Machine-learning estimates, not calculations

We ran ML-predicted r2SCAN+rVV10 on tetragonal Ti4O5(001)/hexagonal ScB2(10-11) and found that its work of separation is 2.76 J/m².
We ran ML-predicted r2SCAN+rVV10 on delafossite PtCoO2(0001)/tetragonal Ta2Se(001) and found that its work of separation is 2.63 J/m².
We ran ML-predicted r2SCAN+rVV10 on Im-3m Na(110) on P-3m1 CaZn2P2(0001) (remark: this method failed a lab check: work of separation) and found that its work of separation is 0.71 J/m².
We ran ML-predicted r2SCAN+rVV10 on tetragonal TaRu(111)/triclinic Bi4O7(010) (remark: this method failed a lab check: work of separation) and found that its work of separation is 3.95 J/m².
We ran ML-predicted r2SCAN+rVV10 on TiSi2(001) [Cmcm]/orthorhombic Bi2TeO6(110) (remark: this method failed a lab check: work of separation) and found that its work of separation is 2.48 J/m².
When cubic YB12(110)/hexagonal AlN(11-20) is calculated with ML-predicted r2SCAN+rVV10 (remark: this method failed a lab check: work of separation), the work of separation is 3.1 J/m².
We ran ML-predicted r2SCAN+rVV10 on I4/mmm Sr4As2O(001) on I-42d SiO2(001) and found that its work of separation is 2.74 J/m².
We ran ML-predicted r2SCAN+rVV10 on CaF2-type NiSi2(111)/tetragonal Zr2Ni(110) and found that its work of separation is 3.79 J/m².